Neural-network predictions (not calculations).

## CaAtF (No. 129)
ML-r²SCAN+rVV10 shifted to the HSE06 gap results
efficiency of an ideal solar cell 0.5 μm thick by direct absorption: 0 %

## La3Rh2Si7 (No. 65)
ML-r2SCAN results
absorption of a small sphere in water (700 to 1350 nm): 5.3 μm²/μm³